{"formula": "Fe4GeAs3", "sg": "Pm", "xc": "ML-DFT (r2SCAN)", "ρλ product along the best axis [×10⁻¹⁶ Ω m²]": 22.9}
{"formula": "Y2Rh4Sn3Se", "sg": "P-4m2", "xc": "ML-DFT (r2SCAN)", "ρλ product along the best axis [×10⁻¹⁶ Ω m²]": 15.6}
{"formula": "W7Ta24Sb", "sg": "Fmmm", "xc": "ML-DFT (r2SCAN)", "ρλ product along the best axis [×10⁻¹⁶ Ω m²]": 9.0}
{"formula": "MgYCu4", "sg": "P4/mmm", "xc": "ML-DFT (r2SCAN)", "ρλ product along the best axis [×10⁻¹⁶ Ω m²]": 9.0}
{"formula": "IrAuFePd", "sg": "P-6m2", "xc": "ML-DFT (r2SCAN)", "ρλ product along the best axis [×10⁻¹⁶ Ω m²]": 9.1}
{"formula": "WIr2Ca6", "sg": "Immm", "xc": "ML-DFT (r2SCAN)", "ρλ product along the best axis [×10⁻¹⁶ Ω m²]": 23.3}
{"formula": "Cu3Na2Ge5", "sg": "Ibam", "xc": "ML-DFT (r2SCAN)", "ρλ product along the best axis [×10⁻¹⁶ Ω m²]": 15.7}
{"formula": "Th2Si3", "sg": "Imm2", "xc": "ML-DFT (r2SCAN)", "ρλ product along the best axis [×10⁻¹⁶ Ω m²]": 34.5}
{"formula": "Y4Mn18Ge19Pd4", "sg": "P-31m", "xc": "ML-DFT (r2SCAN)", "ρλ product along the best axis [×10⁻¹⁶ Ω m²]": 26.7}
{"formula": "Ga2TiZr2", "sg": "P4/mbm", "xc": "ML-DFT (r2SCAN)", "ρλ product along the best axis [×10⁻¹⁶ Ω m²]": 26.8}
{"formula": "CoSr6S3", "sg": "P2_1/c", "xc": "ML-DFT (r2SCAN)", "ρλ product along the best axis [×10⁻¹⁶ Ω m²]": 124}
{"formula": "Ga4Mo4Sc3", "sg": "Immm", "xc": "ML-DFT (r2SCAN)", "ρλ product along the best axis [×10⁻¹⁶ Ω m²]": 13.1}
{"formula": "Zn4Rh2Si", "sg": "C2/m", "xc": "ML-DFT (r2SCAN)", "ρλ product along the best axis [×10⁻¹⁶ Ω m²]": 10.2}
{"formula": "Sc2Rh5GeB2", "sg": "P4/mbm", "xc": "ML-DFT (r2SCAN)", "ρλ product along the best axis [×10⁻¹⁶ Ω m²]": 10.6}
{"formula": "Ga2Co3Pt", "sg": "Ibam", "xc": "ML-DFT (r2SCAN)", "ρλ product along the best axis [×10⁻¹⁶ Ω m²]": 12.0}
{"formula": "BiCu2Ge", "sg": "Pmmn", "xc": "ML-DFT (r2SCAN)", "ρλ product along the best axis [×10⁻¹⁶ Ω m²]": 9.8}
{"formula": "Cu2BaSi2", "sg": "Cmcm", "xc": "ML-DFT (r2SCAN)", "ρλ product along the best axis [×10⁻¹⁶ Ω m²]": 13.6}
{"formula": "Fe2Pd3Co4", "sg": "C2/m", "xc": "ML-DFT (r2SCAN)", "ρλ product along the best axis [×10⁻¹⁶ Ω m²]": 8.9}
{"formula": "Zn3CsHf4", "sg": "P4/mmm", "xc": "ML-DFT (r2SCAN)", "ρλ product along the best axis [×10⁻¹⁶ Ω m²]": 17.6}
{"formula": "Rh3Ni6Co4Ga5", "sg": "Pmmm", "xc": "ML-DFT (r2SCAN)", "ρλ product along the best axis [×10⁻¹⁶ Ω m²]": 12.4}
{"formula": "BiPt2In8", "sg": "C2/m", "xc": "ML-DFT (r2SCAN)", "ρλ product along the best axis [×10⁻¹⁶ Ω m²]": 14.8}
{"formula": "Pd4V4Al4Ti7", "sg": "Pc", "xc": "ML-DFT (r2SCAN)", "ρλ product along the best axis [×10⁻¹⁶ Ω m²]": 24.0}
{"formula": "Al9Fe3Y", "sg": "C2/m", "xc": "ML-DFT (r2SCAN)", "ρλ product along the best axis [×10⁻¹⁶ Ω m²]": 17.0}
{"formula": "MnZr6Ge5", "sg": "Immm", "xc": "ML-DFT (r2SCAN)", "ρλ product along the best axis [×10⁻¹⁶ Ω m²]": 24.9}
{"formula": "Sc4Hf4Y2N5", "sg": "C2/m", "xc": "ML-DFT (r2SCAN)", "ρλ product along the best axis [×10⁻¹⁶ Ω m²]": 20.4}
{"formula": "Ni5HoS3", "sg": "Pnma", "xc": "ML-DFT (r2SCAN)", "ρλ product along the best axis [×10⁻¹⁶ Ω m²]": 18.6}
{"formula": "Bi2MoSc6", "sg": "P-62m", "xc": "ML-DFT (r2SCAN)", "ρλ product along the best axis [×10⁻¹⁶ Ω m²]": 72}
{"formula": "SnMg5Sc6", "sg": "Cmmm", "xc": "ML-DFT (r2SCAN)", "ρλ product along the best axis [×10⁻¹⁶ Ω m²]": 19.7}
{"formula": "LaYSn2Bi3", "sg": "C2/m", "xc": "ML-r2SCAN+rVV10", "ρλ product along the best axis [×10⁻¹⁶ Ω m²]": 20.5}
{"formula": "Zn5Sr3", "sg": "Cmcm", "xc": "ML-DFT (r2SCAN)", "ρλ product along the best axis [×10⁻¹⁶ Ω m²]": 16.5}
{"formula": "Sc2HfTaC4", "sg": "P2/m", "xc": "ML-DFT (r2SCAN)", "ρλ product along the best axis [×10⁻¹⁶ Ω m²]": 12.4}
{"formula": "Au2SiTe4", "sg": "I-42m", "xc": "ML-r2SCAN+rVV10", "ρλ product along the best axis [×10⁻¹⁶ Ω m²]": 22.9}